Neural-network predictions for possibly hypothetical materials:

ML-DFT (r2SCAN) gives La₃Zn₃Te₃Pd₅ in P3 an absorptive part of the interband relative permittivity at 5 eV of 7.92.

ML-r2SCAN+rVV10 gives Pnma P2O5(100) on F-43m ZnS(111)A a shortest interfacial contact distance of 2.31 angstrom.